Machine-learning estimates, not calculations

3C-silicon carbide, defect pair of a manganese interstitial defect and a vacancy on the carbon sublattice
functional: ML-predicted DFT-HSE06
E<sub>b</sub> for V<sub>C</sub>[0] + Mn<sub>i</sub>[0] -> (V<sub>C</sub>–Mn<sub>i</sub>)[0] (energy cost of separating the pair): 2.73 eV

polar orthorhombic hafnium oxide in Pca2<sub>1</sub>, orthorhombic, cobalt hopping between interstitial positions, doubly positive
functional: estimated DFT-r2SCAN
migration barrier: 2.68 eV

wurtzite GaN in P63mc, Al on Ga's site next to Cu on Ga's site
functional: ML-predicted DFT-HSE06
E<sub>b</sub> for Al<sub>Ga</sub>[0] + Cu<sub>Ga</sub>[−] -> (Al<sub>Ga</sub>–Cu<sub>Ga</sub>)[−] (energy cost of separating the pair): 0.03 eV

α-Al2O3 in R-3c, Li on Al's site next to Zr on Al's site
functional: ML-DFT-HSE06
remark: shallow levels aren't counted
(2+/+) CTL above the VBM: 0.27 eV